Machine-learning estimates, not calculations

We ran ML-r2SCAN+rVV10 on Cmcm ZrSi2 (010) covered by Pnma Cr3C (011) and found that its work per unit area to separate the interface into two free surfaces is 4.62 J/m^2. When P4_2/mnm SnO2 (110) covered by I4/mcm TiSb2 (101) is calculated with ML-r2SCAN+rVV10 (remark: this method failed a lab check: work of separation), the work per unit area to separate the interface into two free surfaces is 1.48 J/m^2. When Fm-3m ZrN (100) covered by Pm-3m SmRh (110) is calculated with ML-r2SCAN+rVV10, the work per unit area to separate the interface into two free surfaces is 2.26 J/m^2. We ran ML-r2SCAN+rVV10 on I4/mmm Ca4P2O (001) covered by P6_3mc AlN (10-10) and found that its work per unit area to separate the interface into two free surfaces is 1.16 J/m^2. We ran ML-r2SCAN+rVV10 on I4/mcm Zr2Si (101) covered by P6_3/mmc Be (10-11) and found that its work per unit area to separate the interface into two free surfaces is 3.18 J/m^2. We ran ML-r2SCAN+rVV10 on Ir(111) on LiYF4(101) (scheelite structure) (remark: this method failed a lab check: a work of adhesion's change between two substrates) and found that its reversible work per unit area to separate the interface into two free surfaces is 0.56 J/m^2. We ran ML-r2SCAN+rVV10 on P4/nmm BiOBr (001) covered by C2/m Ni3Sn4 (20-1) (remark: this method failed a lab check: work of separation) and found that its work per unit area to separate the interface into two free surfaces is 0.37 J/m^2. We ran ML-r2SCAN+rVV10 on R-3 MgPdF6 (0001) covered by P4_2/nmc HfO2 (101) and found that its work per unit area to separate the interface into two free surfaces is 0.76 J/m^2. We ran ML-r2SCAN+rVV10 on Fm-3m NaI (100) covered by Pm-3m LuMg (111) (remark: this method failed a lab check: work of separation) and found that its work per unit area to separate the interface into two free surfaces is 0.57 J/m^2. When Fm-3m BaO (100) covered by Fd-3m NdPt2 (100) is calculated with ML-r2SCAN+rVV10 (remark: this method failed a lab check: work of separation), the work per unit area to separate the interface into two free surfaces is 1.55 J/m^2. When P-31m SrSb2O6 (10-11) covered by P-62m Pd2Si (11-21) is calculated with ML-r2SCAN+rVV10 (remark: this method failed a lab check: work of separation), the work per unit area to separate the interface into two free surfaces is 1.7 J/m^2. We ran ML-r2SCAN+rVV10 on Pm-3m RuAl(110) on Pnma BaH2(001) (remark: this method failed a lab check: work of separation) and found that its work per unit area to separate the interface into two free surfaces is 1.37 J/m^2. We ran ML-r2SCAN+rVV10 on Fm-3m Pd(110) on C2/m In2Ge2O7(010) (remark: this method failed a lab check: work of separation) and found that its work per unit area to separate the interface into two free surfaces is 1.63 J/m^2. When P4_2/mnm MgTa2O6 (101) covered by R-3c Ni3C (01-12) is calculated with ML-r2SCAN+rVV10 (remark: this method failed a lab check: work of separation), the work per unit area to separate the interface into two free surfaces is 1.4 J/m^2. We ran ML-r2SCAN+rVV10 on Pm-3n Nb3Pt (110) covered by Cmcm CrB (010) and found that its work per unit area to separate the interface into two free surfaces is 5.43 J/m^2. When Pm-3n Mo3Si(110) on Fm-3m Rh(111) is calculated with ML-r2SCAN+rVV10, the work per unit area to separate the interface into two free surfaces is 5.06 J/m^2. We ran ML-r2SCAN+rVV10 on Fd-3m NdPt2 (110) covered by P6_3/mmc Os (10-11) and found that its work per unit area to separate the interface into two free surfaces is 4.1 J/m^2. When the interface between CoAl (110) and TaN-terminated TaN (10−11) (tungsten carbide type) is calculated with ML-r2SCAN+rVV10 (remark: this method has passed no lab check, and failed one on pairs that react), the reversible work per unit area to separate the interface into two free surfaces is 3.42 J/m^2. We ran ML-r2SCAN+rVV10 on Pm-3m TbMg (110) covered by P6_3/mmc Tc (0001) and found that its work per unit area to separate the interface into two free surfaces is 3.22 J/m^2. We ran ML-r2SCAN+rVV10 on Pm-3n W(100) on Cmcm ScGe(001) and found that its work per unit area to separate the interface into two free surfaces is 3.88 J/m^2. When Cmme Pb2OClF (001) covered by P4_2/mnm GeO2 (110) is calculated with ML-r2SCAN+rVV10, the work per unit area to separate the interface into two free surfaces is 0.96 J/m^2. We ran ML-r2SCAN+rVV10 on Fm-3m NaCl (110) covered by P-43m Cu3NbSe4 (110) and found that its work per unit area to separate the interface into two free surfaces is 0.6 J/m^2. We ran ML-r2SCAN+rVV10 on Pm-3m TbHg (111) covered by P-6m2 WC (11-20) and found that its work per unit area to separate the interface into two free surfaces is 3.38 J/m^2. We ran ML-r2SCAN+rVV10 on C2/c Nb2O5 (100) covered by Pnnm RuP2 (010) and found that its work per unit area to separate the interface into two free surfaces is 1.27 J/m^2. When Pnma YScO3 (001) covered by Pnma SrZrO3 (001) is calculated with ML-r2SCAN+rVV10, the work per unit area to separate the interface into two free surfaces is 3.34 J/m^2. When P4_2/mnm MoO2 (100) covered by Fd-3m Bi2Ir2O7 (111) is calculated with ML-r2SCAN+rVV10, the work per unit area to separate the interface into two free surfaces is 1.13 J/m^2. When Immm V3B4 (001) covered by P6/mmm AlB2 (0001) is calculated with ML-r2SCAN+rVV10, the work per unit area to separate the interface into two free surfaces is 4.87 J/m^2. We ran ML-r2SCAN+rVV10 on Pbam PbZrO3(001) on Fd-3m ZnFe2O4(100) and found that its work per unit area to separate the interface into two free surfaces is 2.02 J/m^2. When Fd-3m Pd13Te3(100) on Fm-3m KCl(100) is calculated with ML-r2SCAN+rVV10 (remark: this method failed a lab check: work of separation), the work per unit area to separate the interface into two free surfaces is 0.49 J/m^2. When the interface between Al (111) and Sn-terminated 211 MAX-type Zr2SnC (0001) is calculated with ML-r2SCAN+rVV10 (remark: this method has passed no lab check, and failed one on pairs that react), the reversible work per unit area to separate the interface into two free surfaces is 1.84 J/m^2. We ran ML-r2SCAN+rVV10 on C2/m TiO(001) on Pmmn Ag3Sn(001) and found that its work per unit area to separate the interface into two free surfaces is 1.95 J/m^2. We ran ML-r2SCAN+rVV10 on Fm-3m Au (111) covered by Pbcn V2C (010) and found that its work per unit area to separate the interface into two free surfaces is 3.16 J/m^2.